Crystal & Space group & System & Method & E$_{vac}$ − E$_F$ [eV] \\
\hline
(1 0 0) tetragonal Zr$_3$Co$_8$Al surface & I4/mmm, tetragonal & - & ML-DFT (r2SCAN) & 4.03 \\
(0 0 1) tetragonal BaSr$_3$La$_4$C$_{16}$ surface & P4, tetragonal & - & ML-DFT (r2SCAN) & 2.43 \\
Ca4YPd5 & P4/mmm & (104) surface & ML-DFT (r2SCAN) & 3.03 \\
Cr6RuIr5 & Immm & (010) surface & ML-DFT (r2SCAN) & 4.60 \\
CuTe & P-3 & (0001) surface & ML-DFT (r2SCAN) & 5.13 \\
(1 0 0) monoclinic Sr$_3$Pt$_2$Bi$_4$ surface & C2/m, monoclinic & - & ML-DFT (r2SCAN) & 3.28 \\
(01-15) rhombohedral Ta$_2$CrAl$_3$ surface & R-3m, rhombohedral & - & ML-DFT (r2SCAN) & 4.28 \\
(01-15) rhombohedral BaNi$_2$Sn surface & R-3m, rhombohedral & - & ML-DFT (r2SCAN) & 3.06 \\
Ni6AlBi(110) surface & P4/mmm & - & ML-DFT (r2SCAN) & 4.21 \\
(0 0 1) orthorhombic LuPtAl surface & Pnma, orthorhombic & - & ML-DFT (r2SCAN) & 3.41 \\
(0 0 1) orthorhombic Mg$_3$Zn surface & Pnma, orthorhombic & - & ML-DFT (r2SCAN) & 3.71 \\
TaReSi & Pnma & (111) surface & ML-DFT (r2SCAN) & 4.46 \\
(1 1 1) orthorhombic OPd surface & Cmcm, orthorhombic & - & ML-r2SCAN+rVV10 & 5.49 \\
RbTiSn2S6(0001) surface & P-62m & - & ML-DFT (r2SCAN) & 2.39 \\
(11-20) rhombohedral Sr$_2$NiRh$_3$ surface & R-3m, rhombohedral & - & ML-DFT-PBEsol & 3.23 \\
La4SnBiAs2 & P2/m & (001) surface & ML-r2SCAN+rVV10 & 4.12 \\
Al2Ge3N4 & R-3m & (0001) surface & ML-DFT (LDA) & 5.02 \\
Ti3Ir8Ga & P4/mmm & (104) surface & ML-DFT (r2SCAN) & 5.03 \\
(1 1 0) tetragonal Mg$_8$Ag$_{20}$Sn$_7$Ge surface & P4/mbm, tetragonal & - & ML-DFT (r2SCAN) & 4.24 \\
(0 1 0) orthorhombic Ti$_4$AlB$_5$ surface & Amm2, orthorhombic & - & ML-DFT-PBEsol & 3.97 \\
(1 2 0) orthorhombic AlSnN surface & Pmn2$_1$, orthorhombic & - & ML-DFT (r2SCAN) & 4.25 \\
(1 1 3) orthorhombic Cr$_6$B surface & Pmmm, orthorhombic & - & ML-DFT (r2SCAN) & 4.41 \\
(21-34) rhombohedral Ti$_3$Mo$_2$N$_6$ surface & R-3m, rhombohedral & - & ML-DFT (r2SCAN) & 3.69 \\
(1 1 0) tetragonal HfIn$_3$CuPd$_{10}$ surface & I4/mmm, tetragonal & - & ML-DFT (r2SCAN) & 4.46 \\
Pd8Ta2P & P4/mmm & (001) surface & ML-DFT (r2SCAN) & 5.29 \\
(1 3 1) orthorhombic Zr$_6$FePt$_2$ surface & Amm2, orthorhombic & - & ML-DFT (r2SCAN) & 3.82 \\
Ba3Ca15CrTe13 & I4/m & (001) surface & ML-DFT (r2SCAN) & 2.57 \\
(1 1 0) orthorhombic Ca$_5$Al$_3$Si$_6$Ag$_3$Pd surface & Pmn2$_1$, orthorhombic & - & ML-DFT (r2SCAN) & 3.53 \\
(2 0 -1) monoclinic La$_3$Al$_7$Ir$_4$ surface & C2/m, monoclinic & - & ML-DFT (r2SCAN) & 3.39 \\
(11-20) rhombohedral Y$_2$SnSe surface & R-3m, rhombohedral & - & ML-DFT (r2SCAN) & 3.73 \\
(0 1 1) orthorhombic BaPd$_5$Ga$_2$ surface & Immm, orthorhombic & - & ML-DFT (r2SCAN) & 2.85 \\
ErIr2Ga & P4/mmm & (311) surface & ML-DFT-PBEsol & 3.97 \\